Crystal; Space group; Functional; Remark; top zone-centre optical mode [cm⁻¹]
AgMoF6; P-1; ML-r²SCAN+U; without LO-TO splitting; 656
Ba2YI7; C2/c; ML-r²SCAN0; without LO-TO splitting; 164
Al2SrO4; P4322; ML-r²SCANh; without LO-TO splitting; 937
BaBi7Pd5Nb3O24; P1; ML-HSE06; without LO-TO splitting; 814
MgCa2Te3; Immm; ML-r²SCAN+rVV10; without LO-TO splitting; 210
RuMg3; I4/mmm; ML-r2SCAN; without LO-TO splitting; 347
SrSnGeO5; C2/c; ML-r²SCANh; without LO-TO splitting; 855
Y4Zr2FeCuSe12; C2/c; ML-r²SCAN+rVV10; without LO-TO splitting; 245
HfTa2O7; Pnna; ML-r2SCAN; without LO-TO splitting; 938
Li4OI2; I4/mmm; ML-HSE06; without LO-TO splitting; 513
Ra8HfTh7In8P24; Fdd2; ML-HSEsol; without LO-TO splitting; 369
caesium calcium fluoride (CsCaF3); Pm-3m; ML-r2SCAN; without LO-TO splitting; 363
Fe2SeO6; P42/mnm; ML-r²SCAN+U; without LO-TO splitting; 778
BeCdGe2P4; I-4; ML-r2SCAN; without LO-TO splitting; 513
dimolybdenum nitride (Mo2N); P-31m; ML-r2SCAN; without LO-TO splitting; 608
RbSnF3; C2/c; ML-r²SCAN+rVV10; without LO-TO splitting; 492
Mg6TiO8; Fm-3m; ML-PBEsol; without LO-TO splitting; 640
Al5O7(OH); P63mc; ML-r2SCAN; without LO-TO splitting; 2880
Te4Sb2O9; Aem2; ML-r²SCAN+rVV10; without LO-TO splitting; 764
Y2Rh2Zn; Immm; ML-r2SCAN; without LO-TO splitting; 212
K2SiF6; P2/c; ML-r2SCAN; without LO-TO splitting; 773
Lu3ScO6; I41/a; ML-r2SCAN; without LO-TO splitting; 635
Y2CaIrO6; P21/c; ML-r2SCAN; without LO-TO splitting; 668
MnSc5Ga4; P4/mmm; ML-r2SCAN; without LO-TO splitting; 255